These calculated values have been blurred a little, so none is exact

According to approximate HSE06, B substituting for Si paired with the B_Si substitutional defect at nearest-neighbour distance in zircon-type HfSiO4 has a binding energy (positive if they attract) (B_Si(-1) + B_Si(-1) → B_Si–B_Si(-2)) of -0.08 eV.
According to approximate HSE06, a single H interstitial as a nearest neighbour of the Hf-on-La substitution in hexagonal La2O3 [P-3m1] (remark: a level of Hf_La–H_i(-2) may be missing) has a binding energy evaluated at the conduction band's bottom of 0.01 eV.
At the approximate HSE06 level, the 1NN complex of one O atom in place of a host N atom with the Al vacancy in wurtzite AlN (remark: v_Al can rearrange into a lower defect) shows a reaction energy gain for O_N(+1) + v_Al(-2) → O_N–v_Al(-1) of 2.73 eV.
At the approximate HSE06 level, N on Si's site next to Se on Si's site in diamond cubic Si [Fd-3m] shows a binding energy at E_F = the conduction band's bottom of 1.95 eV.
According to approximate HSE06, the C_Si-C_Si pair in 4H-SiC has a binding energy (attraction positive) for C_Si(0) + C_Si(0) + 2 h⁺ → C_Si–C_Si(+2) of 0.65 eV.
According to approximate HSE06, one H atom in an interstitial position as a nearest neighbour of the O_P substitutional defect in zinc-blende GaP has a binding energy for E_F pinned at the valence band's top of 0.45 eV.
According to approximate HSE06, As on Ga's site next to Be on Ga's site in zinc-blende GaAs [F-43m] has a complex binding energy for total charge 0 of 0.5 eV.
According to approximate HSE06, a single O vacancy and N occupying one O site side by side in o-HfO2 [Pca21] (remark: N_O–v_O(+6) may not be converged; a level of N_O–v_O may be missing) has a stabilization energy of the pair in N_O(+4) + v_O(+2) → N_O–v_O(+6) of -0.64 eV.
According to approximate HSE06, a nearest-neighbor pair of substitutional Sn on the Zn sublattice and Li substituting for Zn in wurtzite ZnO (remark: Li_Zn probably holds its hole too weakly here) has a binding energy for E_F pinned at the conduction band's bottom of 0.88 eV.
According to approximate HSE06, a complex of N occupying one O site and the Zn_Al substitutional defect at nearest-neighbour separation in α-Al2O3 has a binding energy at E_F = the conduction band's bottom of -0.95 eV.
At the approximate HSE06 level, the F-on-O substitution and a single Sr atom replacing La side by side in rhombohedral LaAlO3 shows a binding energy (positive if they attract) (between neutral defects) of 5.64 eV.
According to approximate HSE06, the oxygen vacancy paired with the oxygen vacancy in cubic Y2O3 [Ia-3] has a complex binding energy for total charge +3 of -1.21 eV.